* Co3Ag gate electrode on hafnium silicate: ML-r²SCAN (remark: a learned potential made the glass) ideal work of separation with unrelaxed surfaces 0.51 J/m²
* TiGeO4 (Cmmm), N substituting for O: ML-r2SCAN with HSE06 band edges (remark: further charges may be stable) (0/-1) charge transition level above the VBM 1.45 eV
* Bi5Tm5Se7S7 (Imm2), neutral S-site vacancy, S-rich: ML-r2SCAN+rVV10 formation energy 2.87 eV
* Al3Lu5 (I4/mmm): ML-r²SCAN Drude plasma frequency 2.42 eV
* Nb(110) on YPO4(100) (zircon structure): ML-r2SCAN+rVV10 (remark: this method failed a lab check) ideal work of separation 1.08 J/m²
* RaSn2Sb2O9 (Ibam), at 300 K: ML-r²SCAN isotopically pure lattice thermal conductivity 3.15 W/m-K
* Ti2CCl2–1L bismuth oxyiodide interface: ML-r2SCAN+rVV10 work of separation without relaxation 0.23 J/m²
* Y6Pt2Ru (Immm): ML-r²SCAN ΔHf -0.73 eV atom⁻¹
* La3Sc4Te2Ir3Se4 (P4mm): ML-PBEsol + SOC electrical resistivity at 300 K 50 micro-ohm cm
* As20H18Ge2 (Cmc21): ML-HSE06 estimated band gap 2.04 eV
* Co10Nb8Mn15Ta12Zr5 (P2/m): ML-r²SCAN bulk elastic modulus 171 GPa
* Cmcm Ta3N5(001) on I-42d CuInSe2(110): ML-r2SCAN+rVV10 with HSE06 band edges valence band offset (Ta3N5 relative to CuInSe2) -0.94 eV
* Pm-3m YPd3(110) on P63/mmc WS2(0001), fit 2: ML-r2SCAN+rVV10 (remark: this method failed a lab check) ideal work of separation 1.23 J/m²
* CuGeAsSe (Pmn21): ML-r²SCAN rigidity modulus 35.1 GPa
* BiNaO2 (P63/mmc), (0001) slab: ML-r²SCAN O adsorption energy (r2SCAN) 2.64 eV
* sodium(110) deposited on zinc oxide (11−20) (wurtzite structure): ML-r2SCAN+rVV10 (remark: this method failed a lab check) ideal work of separation 1.00 J/m²
* LaZn2SnN (P4/mmm): ML-r²SCAN rigidity modulus 41.7 GPa
* Cu6V2ZrGe3O17 (I41/amd), (1 0 0) slab, from the bulk band edges: ML-HSE06 IP 6.47 eV
* Sr0.5Pb0.5SnO3/strontium stannate heterostructure on a (001) SrTiO3 substrate: an ML model of a dielectric-dependent hybrid + SOC (remark: this method failed a lab check) conduction band offset (SrSnO3 relative to Sr0.5Pb0.5SnO3) -0.08 eV
* monolayer Bi2Se3 on TaN(100): ML-r2SCAN+rVV10 with HSE06 band edges (remark: this method failed a lab check) n-type Schottky barrier height -0.76 eV
* AlPSb (Sb content 75%)/Hg0.1875Zn0.5Cd0.3125Se heterostructure on a (001) InAs0.1875P0.8125 substrate: ML-HSE06 + SOC (remark: this method failed a lab check) conduction band offset (Hg0.1875Zn0.5Cd0.3125Se relative to AlP0.25Sb0.75) -0.92 eV
* a-Hf0.46Al0.43Ta0.11O1.84: ML-r2SCAN+rVV10 (remark: a learned potential made the glass) mass per unit volume 7.15 g cm⁻³
* MgPt3Hf2 (P4mm), (1 1 2) slab: ML-r²SCAN surface energy σ 1.70 J/m²
* SrBiO2F (Cmcm): ML-r²SCAN ε∞ 3.67
* monoclinic niobium triselenide (001)/tetragonal thorium oxysulfide (001): ML-r2SCAN+rVV10 (remark: this method failed a lab check) ideal work of separation 0.39 J/m²
* W3TiCs2O12 (R-3m): ML-r²SCAN average electron effective mass 1.37 m₀
* Mg2CrSiMoPd4 (Pbam): ML-r²SCAN rigidity modulus 59 GPa
* Zn2HgMgS4 (I-42m), Al substituting for Mg: ML-HSE06 (remark: further charges may be stable) (+1/0) charge transition level above the VBM 2.66 eV
* LiMgCrP2O8 (Cm): ML-r²SCAN ε∞ 3.08
* AgAsOSe (P21), (0 1 1) slab: ML-r²SCAN surface energy σ 0.20 J/m²
* Bi2O2Se (C2/c), (1 1 -1) slab, from the bulk band edges: ML-r2SCAN+rVV10 IP 4.86 eV
* PbZr0.75Ti0.25O3/Ba0.5Sr0.5Zr0.75Sn0.25O3 heterostructure on a (001) KTaO3 substrate: an ML model of a dielectric-dependent hybrid + SOC (remark: this method failed a lab check) valence band offset (PbZr0.75Ti0.25O3 relative to Ba0.5Sr0.5Zr0.75Sn0.25O3) 1.44 eV